Neural-network predictions for materials that may not exist (not calculations)

[ML-r2SCAN with HSE06's shift] a-HfNbSiOx (Hf:Nb:Si = 66:19:15) (remark: a learned potential made the glass; this method failed a lab check): estimated Eg (Tauc) = 4.47 eV
[ML-DFT-HSE06] cubic Cd3BiN (Pm-3m): estimated bandgap = 0.00 eV